Mo(111)–single-layer PtTe₂ interface | ML-r2SCAN+rVV10 with HSE06 band edges (remark: this method failed a lab check) | n-type SBH: 1.14 eV
NiAl(110)–single-layer MoTe₂ interface | ML-r2SCAN+rVV10 with HSE06 band edges (remark: this method failed a lab check) | n-type SBH: 0.54 eV
monolayer BiOI on 1T-TaSe2 | ML-r2SCAN+rVV10 with HSE06 band edges (remark: this method failed a lab check) | n-type SBH: 0.20 eV
Cu(110)–single-layer SnSe interface | ML-r2SCAN+rVV10 with HSE06 band edges (remark: this method failed a lab check) | n-type SBH: 0.56 eV
PtTe–single-layer BiOI interface | ML-r2SCAN+rVV10 with HSE06 band edges (remark: this method failed a lab check) | n-type SBH: -0.03 eV
monolayer WSi2N4 on Td-MoTe2 | ML-r2SCAN+rVV10 with HSE06 band edges (remark: this method failed a lab check) | n-type SBH: 1.68 eV
monolayer ZrSe2 on Co(10-10) | ML-r2SCAN+rVV10 with HSE06 band edges (remark: this method failed a lab check) | n-type SBH: 0.30 eV
PtTe–single-layer MoTe₂ interface | ML-r2SCAN+rVV10 with HSE06 band edges (remark: this method failed a lab check) | n-type SBH: 0.96 eV
Ir(111)–single-layer Bi₂Se₃ interface | ML-r2SCAN+rVV10 with HSE06 band edges (remark: this method failed a lab check) | n-type SBH: -0.64 eV
PtTe–single-layer PdS₂ interface | ML-r2SCAN+rVV10 with HSE06 band edges (remark: this method failed a lab check) | n-type SBH: 0.83 eV
monolayer antimonene on Bi(01-12) | ML-r2SCAN+rVV10 with HSE06 band edges (remark: this method failed a lab check) | n-type SBH: 0.72 eV
TiC(100)–single-layer MoSi₂N₄ interface | ML-r2SCAN+rVV10 with HSE06 band edges (remark: this method failed a lab check) | n-type SBH: 0.77 eV
HfTe₂–single-layer ZrS₂ interface | ML-r2SCAN+rVV10 with HSE06 band edges (remark: this method failed a lab check) | n-type SBH: 0.26 eV
Ti(10-10)–single-layer GaS interface | ML-r2SCAN+rVV10 with HSE06 band edges (remark: this method failed a lab check) | n-type SBH: 1.75 eV
Mg(10-10)–single-layer SnSe₂ interface | ML-r2SCAN+rVV10 with HSE06 band edges (remark: this method failed a lab check) | n-type SBH: 0.04 eV
HfTe₂–single-layer α-In₂Se₃ (tetrahedral In down) interface | ML-r2SCAN+rVV10 with HSE06 band edges (remark: this method failed a lab check) | n-type SBH: 0.91 eV
Ru(10-10)–single-layer MoSSe (S side down) interface | ML-r2SCAN+rVV10 with HSE06 band edges (remark: this method failed a lab check) | n-type SBH: 0.71 eV
CoSi₂(110)–single-layer MoSe₂ interface | ML-r2SCAN+rVV10 with HSE06 band edges (remark: this method failed a lab check) | n-type SBH: 0.68 eV
monolayer α-In2Se3 (octahedral In down) on PdBi2 | ML-r2SCAN+rVV10 with HSE06 band edges (remark: this method failed a lab check) | n-type SBH: -0.50 eV
AuAl₂(111)–single-layer SnO interface | ML-r2SCAN+rVV10 with HSE06 band edges (remark: this method failed a lab check) | n-type SBH: 1.62 eV
monolayer PtTe2 on As(0001) | ML-r2SCAN+rVV10 with HSE06 band edges (remark: this method failed a lab check) | n-type SBH: 0.44 eV
Td-MoTe₂–single-layer GaSe interface | ML-r2SCAN+rVV10 with HSE06 band edges (remark: this method failed a lab check) | n-type SBH: 1.35 eV
monolayer WSe2 on RhTe2 | ML-r2SCAN+rVV10 with HSE06 band edges (remark: this method failed a lab check) | n-type SBH: 1.26 eV
Re(0001)–single-layer α-In₂Se₃ (tetrahedral In down) interface | ML-r2SCAN+rVV10 with HSE06 band edges (remark: this method failed a lab check) | n-type SBH: 0.14 eV